According to ML-r2SCAN+U shifted to the HSE06 gap, ScMn<sub>2</sub>O<sub>4</sub> in No. 74 has a refractive index n<sub>c</sub> at 589 nm of 2.28.
At the ML-r2SCAN+U shifted to the HSE06 gap level, W<sub>3</sub>Cd<sub>2</sub>MnF<sub>18</sub> in No. 148 shows a refractive index n<sub>c</sub> at 589 nm of 1.60.
According to ML-r2SCAN+rVV10 shifted to the HSE06 gap, PtBaCl<sub>6</sub> in No. 14 has a refractive index n<sub>c</sub> at 589 nm of 2.13.
According to ML-r2SCAN+rVV10 shifted to the HSE06 gap, CsRbTl2Br4 in P2/m has a refractive index n<sub>c</sub> at 589 nm of 1.92.